Output of a DFT surrogate for known or invented materials.

ML-r2SCAN+rVV10 with HSE06 band edges run on monolayer SnS in contact with Y(101̄0) (remark: this method failed a lab check) finished: n-type Schottky barrier = 0.8 eV
ML-r2SCAN run on CuTe in contact with GaN(0001̄) finished: interfacial energy = 1.5 J/m^2